{"formula": "Fm-3m KI(100) on I-42d CuBSe2(110)", "xc": "ML-r2SCAN+rVV10 with HSE06 band edges", "valence band step from the substrate to the film [eV]": -0.92}
{"formula": "C₄Li₆O₂S₄", "sg": "P-1", "xc": "ML-HSE06 hybrid DFT", "predicted band gap [eV]": 3.05}